At the ML-r2SCAN+rVV10 level, the cubic TaC(100)/Nowotny–Juza LiZnN(100) interface, fit 2 (remark: this method failed a lab check) shows an interface separation energy of 2.15 J/m^2.
According to ML-r2SCAN+rVV10, the tetragonal WO3(001)/antifluorite Na2Te(110) interface (remark: this method failed a lab check) has an interface separation energy of 0.55 J/m^2.
According to ML-r2SCAN+rVV10, the fcc Cu(111)/orthorhombic Ge2ON2(110) interface (remark: this method failed a lab check) has an interface separation energy of 1.84 J/m^2.
According to ML-r2SCAN+rVV10, Fm-3m Al(111) on R-3m RbNdO2(0001) (remark: this method failed a lab check) has an interface separation energy of 0.30 J/m^2.